1. B₂H₃NO₃ (R3): ML-r²SCAN vibrational free energy at 100 K 193.8 meV/atom
2. Mo₂O₁₃Tc₂ (Cmc2₁): ML-r²SCAN vibrational free energy at 100 K 74.1 meV/atom
3. Ti3TaVO11 (P21/m): ML-r²SCAN vibrational free energy at 100 K 71.6 meV/atom
4. AlAu₄InSn₂ (I4̄3d): ML-r²SCAN vibrational free energy at 100 K 6.7 meV/atom